Machine-learning estimates, not calculations

When a film of orthorhombic PtGe (001) on tetragonal SrMoO₄ (001) is calculated with estimated r²SCAN+rVV10 (remark: this method failed a lab check: work of separation), the work of separation (WoS) is 0.52 J m-2. When Pb (111)/BaF₂ (110) (fluorite type) is calculated with estimated r²SCAN+rVV10 (remark: this method failed a lab check: a work of adhesion's change between two substrates), the interfacial cleavage energy is 0.28 J m-2. We ran estimated r²SCAN+rVV10 on a film of bct In (101) on cubic SrHg (111) and found that its work of separation (WoS) is 1.33 J m-2. We ran estimated r²SCAN+rVV10 on a film of MgCu2-type HfMo₂ (100) on cubic LaMg (100) and found that its work of separation (WoS) is 2.78 J m-2. When a film of face-centered cubic Ac (100) on tetragonal MnAl (001) is calculated with estimated r²SCAN+rVV10, the work of separation (WoS) is 2.43 J m-2. We ran estimated r²SCAN+rVV10 on P42/mnm MgSb2O6(001) on Pnma GeSe(100) and found that its work of separation (WoS) is 1.4 J m-2. When P21/m TiS3(001) on R-3m MgCN2(01-12) is calculated with estimated r²SCAN+rVV10, the work of separation (WoS) is 0.4 J m-2. We ran estimated r²SCAN+rVV10 on a film of hexagonal WB₂ (0001) on trigonal SrMg₂As₂ (101̄1) (remark: this method failed a lab check: work of separation) and found that its work of separation (WoS) is 1.76 J m-2. We ran estimated r²SCAN+rVV10 on a film of tetragonal CoPt (100) on tetragonal TiAl₃ (001) and found that its work of separation (WoS) is 4.65 J m-2. We ran estimated r²SCAN+rVV10 on Cmcm ZrSi2(001) on P63/mmc NiAs(10-10) and found that its work of separation (WoS) is 1.85 J m-2. We ran estimated r²SCAN+rVV10 on Cmcm ZrGe2(010) on Fm-3m HoAs(100) and found that its work of separation (WoS) is 1.58 J m-2. We ran estimated r²SCAN+rVV10 on a film of fcc Cu (110) on hexagonal MnSb (101̄1) and found that its work of separation (WoS) is 2.39 J m-2. We ran estimated r²SCAN+rVV10 on a film of pyrite CuS₂ (100) on hexagonal YCu₅ (101̄0) and found that its work of separation (WoS) is 2.84 J m-2. We ran estimated r²SCAN+rVV10 on a film of tetragonal Hf₃Ge₂ (111) on hexagonal Co (0001) and found that its work of separation (WoS) is 3.59 J m-2. We ran estimated r²SCAN+rVV10 on a film of body-centered cubic K (110) on hexagonal Zr (101̄0) and found that its work of separation (WoS) is 0.9 J m-2. We ran estimated r²SCAN+rVV10 on a film of cubic TiC (100) on orthorhombic Bi₂GeO₅ (100) (remark: this method failed a lab check: work of separation) and found that its work of separation (WoS) is 1.27 J m-2. We ran estimated r²SCAN+rVV10 on a film of hexagonal Pt₂B (0001) on orthorhombic TiGe₂ (111) and found that its work of separation (WoS) is 2.51 J m-2. When a film of γ-Mg₂GeO₄ (111) on cubic MgAl₂O₄ (111) is calculated with estimated r²SCAN+rVV10, the work of separation (WoS) is 4.73 J m-2. We ran estimated r²SCAN+rVV10 on Fd-3m LaRh2(110) on I41/amd Sn(110) and found that its work of separation (WoS) is 2.83 J m-2. When Im-3m Fe(100) on Fm-3m HgF2(110) is calculated with estimated r²SCAN+rVV10 (remark: this method failed a lab check: work of separation), the work of separation (WoS) is 2.94 J m-2. When Os (0001)/TiSi (210) (FeB type) is calculated with estimated r²SCAN+rVV10 (remark: this method has passed no lab check, and failed one on pairs that react), the interfacial cleavage energy is 4.57 J m-2. When a film of orthorhombic YSi (010) on tetragonal SnO₂ (110) is calculated with estimated r²SCAN+rVV10 (remark: this method failed a lab check: work of separation), the work of separation (WoS) is 2.54 J m-2. When a film of monoclinic La₂SiO₅ (010) on tetragonal CaO₂ (001) is calculated with estimated r²SCAN+rVV10, the work of separation (WoS) is 0.68 J m-2. When F-43m CdSe(110) on R-3m CuAlO2(01-12) is calculated with estimated r²SCAN+rVV10, the work of separation (WoS) is 0.72 J m-2.